| Formula | Space group | Case | Functional | Remark | Result |
|---|---|---|---|---|---|
| InxGa1−xAs (x = 0.875)/HgxZn1−xTe (x = 0.0625) heterostructure on a (001) InAs substrate | - | - | ML-HSE06+SOC | this method failed a lab check | valence band offset Ev(In0.875Ga0.125As) − Ev(Hg0.0625Zn0.9375Te) 0.06 eV |
| C10H20Cl3NbO2 | P-1 | - | ML-r2SCAN+rVV10 | - | mh* 14.5 m₀ |
| FeScGaO4 | Imma | - | ML-r2SCAN+U | - | enthalpy of formation -2.59 eV per atom |
| SrMoO4(001) (scheelite structure) covered by TiN(001) | - | - | ML-r2SCAN+rVV10 | this method failed a lab check | work of separation 0.86 J m⁻² |
| thallium in molybdenum at 550 K | - | - | ML-r2SCAN meta-GGA | - | grain-boundary segregation free energy ΔG_seg -1.37 eV |
| Cs2P3O8 | P4bm | - | ML-r2SCAN+U, with HSE06's ε∞ | - | static k value 5.86 |
| PTa4O8 | R3m | (01-12) face | ML-r2SCAN meta-GGA | - | r²SCAN adsorption energy of N -1.16 eV |
| Ta4AlB | P4/mcc | (101) face | ML-r2SCAN meta-GGA | - | γ_surf 2.99 J m⁻² |
| AlxGa1−xAs (x = 0.75)/Al0.4375Ga0.5625As0.8125P0.1875 heterostructure on a (110) In0.25Ga0.75As substrate | - | - | ML-HSE06+SOC | this method failed a lab check | conduction band offset Ec(Al0.4375Ga0.5625As0.8125P0.1875) − Ec(Al0.75Ga0.25As) -0.09 eV |
| CuNbO4 | P2_1/c | (10-2) face, from the bulk band edges | ML-HSE06 hybrid DFT | - | ionization potential 8.25 eV |
| amorphous Fe84Ta16 | - | - | ML-r2SCAN meta-GGA | a learned potential made the glass; the modulus is about 15% above a fully relaxed glass's | Young's modulus 151 GPa |
| LaNbO4(010) covered by YMg(100) | - | - | ML-r2SCAN+rVV10 with HSE06 band edges | this method failed a lab check | n-type barrier height 0.57 eV |
| bismuthyl fluoride | R-3m | fluorine diffusing interstitially, ion charge: -1, path: the easiest | ML-r2SCAN on a learned potential's paths | - | Em 0.65 eV |
| LaScO3(001) (orthorhombic perovskite structure) covered by Sn(100) | - | - | ML-r2SCAN+rVV10 with HSE06 band edges | - | n-type barrier height 2.28 eV |
| Si1−xGex (x = 0.5)/InxAl1−xAs (x = 0.25) heterostructure on a (001) InAs substrate | - | - | ML-HSE06+SOC | this method failed a lab check | valence band offset Ev(Si0.5Ge0.5) − Ev(In0.25Al0.75As) 0.66 eV |
| ZrCu5/BAs(001) contact | - | - | ML-r2SCAN with HSE06 band edges | this method failed a lab check | n-type barrier height 1.16 eV |
| BaCaLu4S8 | P4mm | - | ML-r2SCAN+rVV10 | - | enthalpy of formation -2.35 eV per atom |
| interface between amorphous Nb0.7Al0.3O2.2 and 4H-SiC | - | - | ML-r2SCAN with hybrid band edges | a learned potential made the glass; this method failed a lab check | conduction band offset Ec(Nb0.7Al0.3O2.2) − Ec(4H-SiC) -0.09 eV |
| CaHI bilayer | - | - | ML-r2SCAN+rVV10 | this method failed a lab check | work of separation 0.229 J m⁻² |
| C4H4ILiO5 | P-1 | - | ML-HSE06 hybrid DFT | - | estimated band gap Eg 3.65 eV |
| Lu3AlGaGe5Se11 | Pc | migration of the aluminum vacancy, ion charge: 1, path: the easiest | ML-r2SCAN+rVV10 on a learned potential's paths | - | Em 1.30 eV |
| BeCP2 | I-42d | hydrogen interstitial defect (H_i) | ML-HSE06 hybrid DFT | further charges may be stable | (0/+1) thermodynamic transition level above the valence band edge 1.26 eV |
| K2Bi4Te7 | P2_1/m | (001) face | ML-r2SCAN meta-GGA | - | ionization potential 5.21 eV |
| HfNi2Si2 on F-terminated diamond(110) | - | - | ML-r2SCAN with HSE06 band edges | this method failed a lab check | n-type barrier height 0.69 eV |